These calculated values have been blurred a little, so none is exact

Formula  Symmetry  System  Functional  Remark  Hopping barrier for long-range diffusion (in all three dimensions) [eV]
LaAlO3  R-3c  As_i [+3], rhombohedral  approximate r2SCAN  At the highest saddle the closed shell isn't the lowest electronic state  0.85